Predictions of a model fitted to DFT for known or invented materials:

At the ML-DFT (r2SCAN) level, Ga4Ru2Cu (R-3m, rhombohedral) shows a plasma frequency ω_p of 4.96 eV.
According to ML-DFT (r2SCAN), a dilute solid solution of chromium in Cu (copper) (P6/mmm, hexagonal) has a solution enthalpy referenced to the pure solute element of 0.64 eV.
According to ML-DFT (r2SCAN), Sc3Ni2Ge4 (C2/m, monoclinic) has a plasma frequency ω_p of 2.91 eV.
At the ML-r2SCAN+rVV10 level, Cmcm KCuO2(010) on R3m GeTe(11-20) (remark: this method failed a lab check) shows an interfacial work of separation of 0.19 J/m².
At the ML-r2SCAN+rVV10 with HSE06 band edges level, Mg on Te's site in LiAsTe2 (R-3) (in the growth that favours it most) (remark: further charges may be stable) shows a defect formation energy E^f for a mid-gap Fermi level of 2.05 eV.
According to an ML model of a dielectric-dependent hybrid+SOC, SrTi0.75Sn0.25O3/LaGa0.5Al0.5O3, pseudomorphic on KTaO3(001) (remark: this method failed a lab check) has a valence-band edge of SrSn0.25Ti0.75O3 above that of LaAl0.5Ga0.5O3 of -0.05 eV.
According to ML-r2SCAN+rVV10, Ag and Bi on each other's sites in LaAgBi (P63/mmc) (charge: 0) has an energy cost of swapping two nearby atoms of 2.05 eV.
At the ML-DFT (r2SCAN) level, FeMnNp2O8 (Cmmm, orthorhombic) shows an electron band mass of 4.0 m0.